Estimated by a model fitted to DFT

Formula; Functional; Remark; Interfacial work of separation [J m-2]
NbN(110) (rock salt type) with a Be(0001) overlayer; surrogate r2SCAN+rVV10; this method has passed no lab check, and failed one on pairs that react; 3
LiGaO2(010) (β-NaFeO2 type) with a Cu3Au(111) overlayer; surrogate r2SCAN+rVV10; this method failed a lab check: a work of adhesion's change between two substrates; 1.07
BaCO3(001)/Ca2SiO4(110) interface; surrogate r2SCAN+rVV10; -; 1.21
Fe3Al(110)/Cr3C2(001) interface; surrogate r2SCAN+rVV10; -; 4.89
Pnma PtGe(001) on Pm-3m Ba3SnO(100); surrogate r2SCAN+rVV10; -; 1.76
P63/mmc Mg(10-10) on Pmn21 Cu2ZnSiS4(110); surrogate r2SCAN+rVV10; this method failed a lab check: work of separation; 0.76
ZrSi(111)/In(001) interface; surrogate r2SCAN+rVV10; -; 1.53
NbPd3(101)/MnIr(110) interface; surrogate r2SCAN+rVV10; -; 4.44
Pm-3m HoTl(111) on F-43m GaN(110); surrogate r2SCAN+rVV10; this method failed a lab check: work of separation; 2.33
Cmcm Nb2B3(111) on Im-3m Ta(100); surrogate r2SCAN+rVV10; -; 4.29
I4/m Zr5Te4(100) on Fm-3m Co2MnGa(110); surrogate r2SCAN+rVV10; -; 1.72
I4/mcm Zr2Ni(110) on I4/mcm Hf2Ge(112); surrogate r2SCAN+rVV10; -; 4.22
NiAl(110)/NaRhO2(10-14) interface; surrogate r2SCAN+rVV10; this method failed a lab check: work of separation; 1.91
Ba2CaWO6(112)/LaScO3(001) interface; surrogate r2SCAN+rVV10; -; 2.83
ZrSi(010)/RuAs2(101) interface; surrogate r2SCAN+rVV10; this method failed a lab check: work of separation; 2.61
R-3m RbLuO2(0001) on R-3m Sr3V2O8(0001); surrogate r2SCAN+rVV10; -; 0.56